These notes report only estimates from a machine-learned model of what the named methods would give, not calculations or measurements. Some random noise has been added.

For the interfacial dopant segregation energy for an interface between amorphous Hf0.5Zr0.5O1.45N0.36 and Si(001) containing one Al atom in an interstitial position (remark: an idealized interface; a learned potential made the glass), the estimated r2SCAN value is -3.96 eV.
Estimated r2SCAN predicts the best-site segregation energy for an interstitial Ru atom where ScNi2Ga (relaxed from COD 1523490) meets Si(001) (remark: an idealized interface) to be -2.3 eV.
For a system consisting of substitutional Y and one Si atom in place of a host Ge atom on neighbouring sites in Ge, the estimated HSE06 binding energy (neutral pair relative to its separate neutral parts, positive if bound) is about 0.0 eV.
Note on the O_i defect at the interface of SiGe(001) with an overlayer of Yb3Si5 (AlB2 type with ordered vacancies) (remark: an idealized interface): interfacial dopant segregation energy with estimated r2SCAN is -1.9 eV.
As for Sc2Pt on Si(001) with N on a host lattice site at the interface (remark: an idealized interface), the dopant segregation energy (best interface site relative to the semiconductor interior, negative if the interface is preferred) with estimated r2SCAN comes out at about -3.0 eV.
